## Mn$_4$Ir$_5$Sn (space group Pmmm)
ML-r²SCAN results
650 nm reflectance: 57.8 %

## Cu4Co3Pt (space group Pmmm)
ML-r²SCAN results
650 nm reflectance: 66.9 %

## ordered Ta$_{0.8}$Nb$_{0.2}$C (space group Pmm2)
ML-r²SCAN results
650 nm reflectance: 57.8 %

## Sc$_4$Se$_2$AsGe (space group P$\bar{3}$m1)
ML-r²SCAN results
650 nm reflectance: 40.1 %

## Cu3Ag (space group I4/mmm)
ML-r²SCAN results
650 nm reflectance: 79.1 %

## Ca5Al2Ga (space group I4/mcm)
ML-r²SCAN results
650 nm reflectance: 61.5 %

## Y$_3$Ni$_3$CuAg$_2$ (space group P$\bar{6}$2m)
ML-r²SCAN results
650 nm reflectance: 59.0 %

## CaLaCu$_4$Sb$_3$Au (space group P2$_1$/m)
ML-r²SCAN results
650 nm reflectance: 48.4 %

## SrNi$_2$S$_2$ (space group Cmcm)
ML-r²SCAN results
650 nm reflectance: 36.3 %

## Mo$_2$TeSe$_2$N (space group P3m1)
ML-r2SCAN+rVV10 results
650 nm reflectance: 43.4 %

## Hf3Ga2Te2Pd4 (space group Immm)
ML-r²SCAN results
650 nm reflectance: 46.9 %

## Mg$_4$ZnGa (space group R$\bar{3}$m)
ML-r²SCAN results
650 nm reflectance: 72.6 %